Estimates from a network trained on simulations for known or invented materials:

Calculations on Pd2Si (11-21) deposited on Cu2ZnGeSe4 (103), coincidence cell 2 with ML-r2SCAN+rVV10 (remark: this method failed a lab check) yield an ideal work of separation of 1.31 J/m^2.